Estimates, from a fitted model

For each compound: ML-estimated E_g [eV]; ML-estimated highest zone-centre phonon frequency [cm⁻¹]; ML-estimated elastic modulus [GPa]; ML-estimated bulk modulus [GPa]
RhBi₂S₄Br is 0.83 330 53 43
Ce₁₅Te₈N₂₅ is 1.45 640 158 120
Ba₃P₃Cl₀.₉₉Br₀.₀₁O₁₀ is 6.95 1100 71 62
NaGe₂.₈₂Sn₀.₁₈P₃ is 1.94 410 49.0 36
Ca₂Si₀.₉₅Ga₀.₀₅ is 1.32 280 56 41
RbBe₀.₄Cd₃.₆P₃ is 1.23 420 56 44
Pb₀.₈Sr₀.₂S is 1.19 200 71 52
Y₉Ta₃Hg₄Te₂₃Se₂ is 0.49 220 53 41